ML estimates for materials that may not exist (not calculations).

[ML-DFT (r2SCAN)] Eu2Al4In12FeCo3 (P2/m): formation enthalpy = -0.20 eV/atom
[ML-DFT (r2SCAN)] LaAl3GeC4 (I4/m, #87), neutral Al-site vacancy, in the aluminum-rich limit: formation enthalpy = 4.26 eV
[ML-DD-RSH-CAM] Sr3P4 (Fdd2, #43), Ge-on-P substitution (remark: further charges may be stable): charge-state transition level (1+/0) referenced to the VBM = 0.33 eV
[ML-GW (G0W0 from r2SCAN)] AgMgAlF6 (P321, #150): estimated band gap = 7.22 eV
[ML-DFT (r2SCAN)] FeTa7O19 (Cmcm, #63) (remark: without LO-TO splitting): ω_max(Γ) = 971 1/cm
[ML-r2SCAN+rVV10] glassy Zr0.79Ti0.21O2 (remark: a learned potential made the glass): E-modulus = 138 GPa
[ML-hybrid DFT (HSE06)] Sr4SnTe5 (R-3m): estimated band gap = 2.00 eV
[ML-DFT (r2SCAN)] Al9Si8Te8 (R-3m): formation enthalpy = -0.30 eV/atom